Output of a DFT surrogate for real and hypothetical materials (not first-principles results)

We ran ML-r2SCAN on a dilute Ba solute in Pd (Fm-3m) and found that its heat of solution from its element is 0.56 eV.

We ran ML-r2SCAN on an isolated Pu solute atom in bcc Ta and found that its heat of solution from its element is 1.59 eV.

When a dilute Au solute in Rh (Fm-3m) is calculated with ML-r2SCAN, the heat of solution from its element is 0.79 eV.

When an isolated Se solute atom in Au (Fm-3m, #225) is calculated with ML-r2SCAN, the heat of solution from its element is 1.04 eV.

We ran ML-r2SCAN on an isolated Te solute atom in body-centered cubic W and found that its heat of solution from its element is 3.34 eV.

We ran ML-r2SCAN+rVV10 on an isolated Sn solute atom in P (Cmce, #64) and found that its heat of solution from its element is 0.92 eV.

We ran ML-r2SCAN on an isolated Al solute atom in Mg (Fm-3m, #225) and found that its heat of solution from its element is -0.05 eV.